# Learned estimates of DFT results for materials that may not exist (not simulated directly)

[ML-r²SCAN] amorphous Sb72Al28 oxynitride with 32% N (remark: a learned potential made the glass): estimated E_g including tail states = 2.07 eV
[ML-HSE06] F5 Ru1 Sr1 (131) in C2/c, no. 15, from the bulk band edges: ionization potential = 6.81 eV
[ML-r2SCAN with HSE06's shift] melt-quenched amorphous Si0.81P0.12W0.07O2.13 (remark: a learned potential made the glass; this method failed a lab check): estimated Tauc bandgap E_g = 5.23 eV
[ML-r2SCAN with HSE06 band edges] C1 Cu1 Li1 O3 in P21/c, no. 14, lithium-site magnesium (Mg_Li), in the growth that favours it most (remark: further charges may be stable): defect formation enthalpy with the Fermi energy at midgap = 2.40 eV
[ML-HSE06] Cs2 H9 Re1 in P-62m, no. 189: estimated energy gap = 6.14 eV
[ML-HSE06] Ba1 Hf1 N2 in P4/nmm, no. 129, nitrogen-site carbon (C_N) (remark: further charges may be stable): trap level E_t − E_v (0/−1) = 0.81 eV
[ML-r2SCAN+rVV10] K1 Re1 Te3 W2 (001) in P21/m, no. 11: surface energy per unit area = 0.27 J/m2
[ML-r²SCAN] Zr2Ti9NbRh8 in Cmmm: enthalpy of formation = -0.70 eV atom⁻¹